Properties predicted by machine learning for real and hypothetical materials (not calculations).

Calculations on zinc indium tungsten oxide glass (In/(Zn+In+W) = 0.24, W/(Zn+In+W) = 0.18) with ML-r2SCAN+rVV10 (remark: a learned potential made the glass) yield a density of 6.4 g/cm³.